Machine-learning estimates, not calculations

Compound, Theory, Remark, Work per unit area to separate the interface into two free surfaces [J/m2]
PtAl(110) [P213]/Cr2AlC(0001) [P63/mmc], surrogate r2SCAN+rVV10, -, 3.86
Cs2ZrCl6(100) [Fm-3m]/BaTiF6(10-10) [R-3m], surrogate r2SCAN+rVV10, -, 0.3
P42/mnm MoO2(100) on Pnma Sr2Ge(100), surrogate r2SCAN+rVV10, this method failed a lab check: work of separation, 1.48
Ti3SiC2(10-12) [P63/mmc]/PbSe(100) [Fm-3m], surrogate r2SCAN+rVV10, this method failed a lab check: work of separation, 1.17
P6/mmm NbAu2(10-10) on Im-3m Nb(110), surrogate r2SCAN+rVV10, -, 4.79
W(110) [Im-3m]/RbLaSe2(0001) [R-3m], surrogate r2SCAN+rVV10, this method failed a lab check: work of separation, 0.27
Ag2GeS3(010) [Cmc21]/YI3(0001) [R-3], surrogate r2SCAN+rVV10, -, 0.23
RuO2(100) [P42/mnm]/PtGeSe(010) [Pca21], surrogate r2SCAN+rVV10, this method failed a lab check: work of separation, 0.56